Rough figures, taken from calculations and perturbed at random

Compound  Space group  Case  Functional  Remark  Result
4H-SiC  P63mc  Be atom occupying a Si site paired with a F interstitial  approximate HSE06  Be_Si–F_i can rearrange into a lower defect  binding energy, neutral complex from neutral partners 4.13 eV
bulk 2H-WS2  -  single Cl atom replacing S as a nearest neighbour of substitutional Cl on the S site  approximate HSE06  -  fixed-charge binding energy (q = -1) 1.06 eV
α-quartz GeO2  P3121  hydrogen atom at an interstitial site beside a Hf_Ge substitution  approximate HSE06  -  energy gain upon Hf_Ge(0) + H_i(+1) → Hf_Ge–H_i(+1) 0.43 eV
corundum (Al2O3)  -  Ti_Al-Zn_Al complex  approximate HSE06  -  binding energy for Ti_Al(+1) + Zn_Al(+1) → Ti_Al–Zn_Al(+2) -0.03 eV